Output of a DFT surrogate for known or invented materials (not simulated directly).

## ZrPt3/CdSe(000-1) stack
ML-r2SCAN results
energy per unit interface area: 1.03 J/m^2